Rough figures, taken from calculations and perturbed at random

At the approximate HSE06 level, Ca at a Zr site paired with a H_i interstitial in monoclinic ZrO2 shows a binding energy with the Fermi level at the conduction band's bottom of -0.16 eV. According to approximate HSE06 hybrid DFT, interstitial vanadium diffusion in BN in F-43m, cubic (zinc-blende, q = +2, unpaired electrons: 3) (remark: If the spin changes on the way, to 1 unpaired electrons, the barrier in r2SCAN could be as low as 1.42 eV; If the spin changes on the way, to 1 unpaired electrons, the barrier in HSE06 could be as low as 1.44 eV) has a migration barrier (in all three dimensions) of 1.93 eV. At the approximate HSE06 level, an interstitial Cl atom in the first coordination shell of the S-on-Si substitution in silicon shows a binding energy (positive if they attract) (Fermi level at the valence band's top) of 0.48 eV. According to approximate HSE06, a nearest-neighbor pair of a tantalum atom occupying a tungsten site and oxygen substituting for selenium in 2H-WSe2 has a complex binding energy with E_F at mid-gap of 0.1 eV. At the approximate HSE06 level, the nearest-neighbour pair of an empty O lattice site and C substituting for O in HfZrO4 in Pc (an ordered alloy) (remark: the host may rearrange around C_O–v_O(+8); C_O–v_O(+8) may not be converged; the host may rearrange around C_O(+6); C_O(+6) may not be converged) shows a charge-conserving binding energy for C_O(+6) + v_O(+2) → C_O–v_O(+8) of -0.18 eV. According to approximate HSE06, As in place of one Si atom paired with substitutional As on the Si sublattice in α-quartz SiO2 (remark: the host may rearrange around As_Si–As_Si(0); the host may rearrange around As_Si–As_Si(-2)) has a 0/-2 level, VBM-referenced of 4.63 eV. At the approximate r2SCAN level, Cl(O) diffusing via V(O) carrying total charge +3 in LiTaO3 (rhombohedral) (remark: The guest and the vacancy have formal charges of one sign, so they may repel, and be kept together only by the definition) shows a migration barrier (within the (0 0 1) plane) of 1.33 eV. According to approximate HSE06, a single Be interstitial directly beside a single Fe atom replacing Ga in wurtzite GaN has a binding energy of the pair in charge state 0 of 1.55 eV. At the approximate HSE06 level, the C_O-Ti_Al pair in α-Al2O3 (remark: C_O–Ti_Al(+7) may not be converged; C_O–Ti_Al(+5) may not be converged; the host may rearrange around C_O–Ti_Al(+7)) shows a transition level for +7/+5 relative to the VBM of 0.34 eV. According to approximate r2SCAN, Co interstitial with charge 0 in cuprite Cu2O (unpaired electrons: 3) (remark: The search reached its limit of time before it had tried every likely hop, so a lower path is likelier than usual; Not every hop of the path was converged in the final supercell) has a rate-limiting migration barrier (in all three dimensions) of 1.18 eV. According to approximate HSE06, a single Al vacancy and Zn on the Al sublattice side by side in wurtzite AlN (remark: Zn_Al–v_Al can rearrange into a lower defect) has a -2/-3 level, VBM-referenced of 3.22 eV. At the approximate HSE06 level, the H interstitial paired with P substituting for Si at nearest-neighbour distance in 3C-SiC shows a charge-conserving binding energy for P_Si(+1) + H_i(-1) → P_Si–H_i(0) of 0.52 eV. At the approximate HSE06 level, Al on Si's site next to P on Si's site in hafnon, HfSiO4 (remark: Al_Si–P_Si(-2) has rearranged away from the named sites) shows a thermodynamic 0/-2 level above the valence band of 6.32 eV. At the approximate r2SCAN level, vacancy-assisted Re on Ag sites (with V_Ag) in fcc Ag (remark: The lowest form has the vacancy as far from the guest as the definition allows, so they may repel, and be kept together only by the definition) shows a diffusion barrier (in all three dimensions) of 1.09 eV. At the approximate HSE06 level, the nearest-neighbour pair of H at an interstitial site and the Cd_In substitutional defect in zinc-blende InP in F-43m shows a binding energy (Fermi level at the valence band's top) of 0.72 eV. According to approximate HSE06, Hf at a site normally held by Ga immediately neighbouring N occupying one O site in β-Ga2O3 has a binding energy of the 0 complex of 0.85 eV. According to approximate HSE06, the Ca_La-N_O pair in rhombohedral LaAlO3 (remark: Ca_La–N_O(+5) may not be converged) has a pair binding energy (Ca_La(+1) + N_O(+4) → Ca_La–N_O(+5)) of 2.25 eV. At the approximate r2SCAN level, Sn_Zr with a neighbouring V_Zr in ZrN (rock-salt) shows a diffusion barrier (in all three dimensions) of 3.9 eV. At the approximate HSE06 level, Ge on interstitial sites, q = +2 in bulk 2H-MoS2 (remark: r2SCAN's barrier changed by -0.16 eV from the smaller supercell to the larger, so it may not be converged in the cell's size) shows an energy barrier for diffusion (excluding formation) (within the (0 0 1) plane) of 1.27 eV. At the approximate HSE06 level, aluminum replacing a zinc atom next to a Li_Zn substitution in wurtzite ZnO (remark: a level of Li_Zn(0) may be missing; Li_Zn probably holds its hole too weakly here) shows a charge-neutral pair binding energy of 2.9 eV. According to approximate HSE06, the nearest-neighbour configuration of the N-on-O substitution and C occupying one O site in HfO2 in Pca21 has a (+1/0) level measured from the valence band maximum of 3.72 eV. At the approximate HSE06 level, substitutional hafnium on the silicon sublattice in β-Si3N4 (remark: some electrons of Hf_Si(-2) may be the host's own) shows a -1/-2 charge-state transition energy above the VBM of 5.31 eV. At the approximate r2SCAN level, mobile interstitial Si in the +4 charge state in rhombohedral YOF (remark: In r2SCAN a form with the displaced host atom further from the guest, or the host further rearranged, lies up to 0.3 eV below the lowest compact form; In r2SCAN the search met a form with two or more host atoms on other elements' sites, 2.6 eV under the path's top; The r2SCAN search in 96 sites also met a path whose top is at only about 1.6 eV; The lowest form's or the saddle's largest moves, in the smaller cell and then in HSE06, add up to over 0.8 Å, so HSE06's value is less sure) shows an energy barrier for diffusion (excluding formation) (within the (0 0 1) plane) of 2.04 eV. At the approximate HSE06 level, substitutional boron on the carbon sublattice paired with tin at a carbon site in cubic diamond (C) shows a charge-conserving binding energy for B_C(-1) + Sn_C(0) + 2 h⁺ → B_C–Sn_C(+1) of 2.37 eV. According to approximate HSE06, the In_Zn-H_i pair in zinc-blende ZnSe in F-43m has a binding energy for In_Zn(+1) + H_i(+1) → In_Zn–H_i(+2) of -0.57 eV. According to approximate r2SCAN, Ag substituting Ta and migrating via a Ta vacancy in TaN (WC-type) has an activation energy for migration (within the (0 0 1) plane) of 3.33 eV. According to approximate HSE06, a single Ti atom replacing In directly beside substitutional Ga on the In site in bixbyite In2O3 has a binding energy for E_F pinned at mid-gap of -0.22 eV. According to approximate r2SCAN, Sn_Ti + V_Ti complex in rock-salt TiN has a migration enthalpy (in all three dimensions) of 3.81 eV. At the approximate HSE06 level, Zn on Ga's site next to a vacancy of P in zinc-blende GaP (remark: v_P can rearrange into a lower defect) shows a binding energy of the complex formed via Zn_Ga(-1) + v_P(0) → Zn_Ga–v_P(-1) of 0.72 eV. At the approximate HSE06 level, a vacancy on the Cd site next to a vacancy on the Cd site in zinc-blende CdTe in F-43m (remark: v_Cd–v_Cd can rearrange into a lower defect) shows a binding energy associated with v_Cd(-2) + v_Cd(0) → v_Cd–v_Cd(-2) of 0.47 eV. According to approximate r2SCAN, F in interstitial configuration in TaC in Fm-3m (rock-salt) has a migration enthalpy (in all three dimensions) of 1.12 eV. At the approximate HSE06 level, a complex of C at an As site and a Si_As substitution in zinc-blende GaAs shows a binding energy associated with C_As(-1) + Si_As(-1) → C_As–Si_As(-2) of -0.81 eV.